Surrogate-model predictions

Imma Zn2SnO4(100) [spinel (110)] on Fm-3m SrO(100)
functional: ML-r2SCAN+rVV10
interface separation energy: 1.37 J/m2

B2 HoHg(110) with a tetragonal Sn(100) overlayer
functional: ML-r2SCAN+rVV10
interface separation energy: 1.76 J/m2

Fm-3m AcH2(110) on Fm-3m Au(100)
functional: ML-r2SCAN+rVV10
interface separation energy: 2.01 J/m2

Fd-3m Si(100) on I-42d CuAlTe2(001)
functional: ML-r2SCAN+rVV10
interface separation energy: 1.39 J/m2

hexagonal K₃Sb(0001) with a 1T-PtTe₂(0001) overlayer
functional: ML-r2SCAN+rVV10
remark: this method failed a lab check: work of separation
interface separation energy: 0.45 J/m2

cubic ZnAl₂O₄(110) with a L12 ThRh₃(110) overlayer
functional: ML-r2SCAN+rVV10
remark: this method failed a lab check: work of separation
interface separation energy: 2.03 J/m2

La(001)/Sn-ended Ti₂SnC(0001) stack
functional: ML-r2SCAN+rVV10
remark: this method has passed no lab check, and failed one on pairs that react
work of interfacial separation per unit area: 2.62 J/m2

P-3m1 Ta2C(01-11) on R-3m Al4C3(0001)
functional: ML-r2SCAN+rVV10
remark: this method failed a lab check: work of separation
interface separation energy: 2.03 J/m2

cubic Rb₂Te(110) with an orthorhombic FeSe₂(101) overlayer
functional: ML-r2SCAN+rVV10
interface separation energy: 0.42 J/m2

hexagonal LiO(101̄0) with a rhombohedral As(0001) overlayer
functional: ML-r2SCAN+rVV10
remark: this method failed a lab check: work of separation
interface separation energy: 0.3 J/m2

orthorhombic GeAsSe(001) with a tetragonal ZrS(001) overlayer
functional: ML-r2SCAN+rVV10
remark: this method failed a lab check: work of separation
interface separation energy: 0.71 J/m2

Pnma SrNbO3(010) on Im-3m Li(110)
functional: ML-r2SCAN+rVV10
interface separation energy: 1.16 J/m2